Estimated by a model fitted to DFT

Crystal	Theory	Remark	Result
Fm-3m BaF2(111) covered by Pnma GaO2H(100)	estimated r²SCAN+rVV10	-	ideal work of separation (W_sep) 0.65 J/m2
I-42d CuInTe2(110) covered by I4/mcm Nb5Ge3(110)	estimated r²SCAN+rVV10	this method failed a lab check: work of separation	ideal work of separation (W_sep) 2.26 J/m2
Fd-3m LaPt2(111) covered by P6_3/mmc Zr(0001)	estimated r²SCAN+rVV10	-	ideal work of separation (W_sep) 3.27 J/m2
Pnnm PtO2(010) covered by I4_1/a CaWO4(001)	estimated r²SCAN+rVV10	-	ideal work of separation (W_sep) 0.52 J/m2
R-3m BaNiF6(11-20) covered by P6_3/mmc Co(10-10)	estimated r²SCAN+rVV10	this method failed a lab check: work of separation	ideal work of separation (W_sep) 1.76 J/m2
P-6m2 MoP(0001) on Fm-3m DyH2(111)	estimated r²SCAN+rVV10	-	ideal work of separation (W_sep) 2.91 J/m2
I4_1/amd YSi2(001) covered by Pnma Ir2Si(010)	estimated r²SCAN+rVV10	-	ideal work of separation (W_sep) 3.76 J/m2
P4/mmm MnPd(001) on I4/mcm Ta2B(001)	estimated r²SCAN+rVV10	-	ideal work of separation (W_sep) 4.59 J/m2
R32 Ni3S2(10-11) covered by Pm-3m NbRh3(110)	estimated r²SCAN+rVV10	-	ideal work of separation (W_sep) 2.86 J/m2
P-3m1 TiTe2(0001) covered by Pm-3n Mo3Ge(111)	estimated r²SCAN+rVV10	-	ideal work of separation (W_sep) 1.73 J/m2
Fm-3m Cu(110) covered by Fm-3m ZrC(100)	estimated r²SCAN+rVV10	-	ideal work of separation (W_sep) 2.38 J/m2
P4/mbm Mo3B2(201) on R-3m CuCrO2(1-102)	estimated r²SCAN+rVV10	this method failed a lab check: work of separation	ideal work of separation (W_sep) 1.87 J/m2
Pm-3m K3OI(100) covered by Pnma Co2Si(001)	estimated r²SCAN+rVV10	this method failed a lab check: work of separation	ideal work of separation (W_sep) 1.77 J/m2
Fd-3m Si(111) covered by Cmcm ScSi(010)	estimated r²SCAN+rVV10	this method failed a lab check: work of separation	ideal work of separation (W_sep) 2.27 J/m2
Sr(111) on Sr-ended SrVO3(001) (cubic perovskite structure)	estimated r²SCAN+rVV10	this method has passed no lab check, and failed one on pairs that react	separation work 0.84 J/m2
P2_1/c XeF4(10-2) covered by F-43m GaAs(110)	estimated r²SCAN+rVV10	-	ideal work of separation (W_sep) 2.29 J/m2
Fd-3m ZrMo2(111) covered by P-3m1 PtTe2(0001)	estimated r²SCAN+rVV10	-	ideal work of separation (W_sep) 2.73 J/m2
F-43m GaAs(100) covered by Pm-3m YZn(100)	estimated r²SCAN+rVV10	this method failed a lab check: work of separation	ideal work of separation (W_sep) 3.12 J/m2
P-62m CaAgP(0001) covered by Pm-3n Mo3Si(111)	estimated r²SCAN+rVV10	this method failed a lab check: work of separation	ideal work of separation (W_sep) 1.84 J/m2
R-3m Th3N4(01-15) on P63/mmc CaIn2P2(0001)	estimated r²SCAN+rVV10	-	ideal work of separation (W_sep) 1.45 J/m2
P-6m2 MoP(0001) on C2/m TaSb2(20-1)	estimated r²SCAN+rVV10	-	ideal work of separation (W_sep) 3.46 J/m2
P63/mmc Ru(0001) on I-42d CuInSe2(101)	estimated r²SCAN+rVV10	this method failed a lab check: work of separation	ideal work of separation (W_sep) 2.06 J/m2
Fm-3m SrF2(110) covered by Fm-3m K2SiF6(110)	estimated r²SCAN+rVV10	-	ideal work of separation (W_sep) 0.46 J/m2
P4/mmm TiAl(001) on F-43m VFeSb(110)	estimated r²SCAN+rVV10	this method failed a lab check: work of separation	ideal work of separation (W_sep) 4.13 J/m2